Properties predicted by machine learning for real and hypothetical materials (not calculations)

We ran ML-HSE06+SOC on the junction between Si0.53125Ge0.46875 and GaAs0.25P0.625Sb0.125 grown on Si0.5Ge0.5(001) (remark: this method failed a lab check) and found that its conduction band discontinuity ΔEc (positive if higher in GaAs0.25P0.625Sb0.125) is 0.4 eV.
When the junction between In0.5625Al0.4375As and GaSb grown on InAs(001) is calculated with ML-HSE06+SOC (remark: this method failed a lab check), the conduction band discontinuity ΔEc (positive if higher in GaSb) is 0.4 eV.
When the junction between Zn0.9375Cd0.0625Se0.1875Te0.8125 and AlSb grown on GaSb(001) is calculated with ML-HSE06+SOC (remark: this method failed a lab check), the conduction band discontinuity ΔEc (positive if higher in AlSb) is 0.2 eV.
When the junction between InAs and In0.8125Al0.125Ga0.0625P grown on In0.5Al0.5As(001) is calculated with ML-HSE06+SOC (remark: this method failed a lab check), the conduction band discontinuity ΔEc (positive if higher in In0.8125Al0.125Ga0.0625P) is 0.7 eV.